Neural-network predictions for materials that may not exist (not simulated directly).

Within ML-r2SCAN+rVV10, Rb6S2Se in No. 1 is found to have a formation energy from the elements of -1.20 eV/atom.
Within ML-DFT-r2SCAN, Li8Bi3Sb3O14 in R-3 is found to have a formation energy from the elements of -1.72 eV/atom.
Within ML-DFT-r2SCAN, Ti2NiAg3Bi3Au3 in P4/mmm is found to have a formation energy from the elements of -0.08 eV/atom.
Mo2SnO7 in No. 129 was studied in ML-r2SCAN+U+rVV10, where its formation energy from the elements equals -1.79 eV/atom.
SnHfGeS4 in No. 62 was studied in ML-r2SCAN+rVV10, where its formation energy from the elements equals -0.98 eV/atom.
Within ML-DFT-r2SCAN, Co2CrNb in No. 123 is found to have a formation energy from the elements of 0.02 eV/atom.
Sc8Re2Si6PRu in No. 164 was studied in ML-DFT-r2SCAN, where its formation energy from the elements equals -0.85 eV/atom.
Within ML-DFT-r2SCAN, Ga2ZnCaSc2 in No. 187 is found to have a formation energy from the elements of -0.52 eV/atom.
Zn6Ca2Ce in No. 191 was studied in ML-DFT-r2SCAN, where its formation energy from the elements equals -0.29 eV/atom.
S5Pt3 in No. 146 was studied in ML-DFT-r2SCAN, where its formation energy from the elements equals -0.41 eV/atom.
Be6LaSr2 in No. 191 was studied in ML-DFT-r2SCAN, where its formation energy from the elements equals 0.17 eV/atom.
RbSc6O4N4 in P21/m was studied in ML-DFT-r2SCAN, where its formation energy from the elements equals -2.66 eV/atom.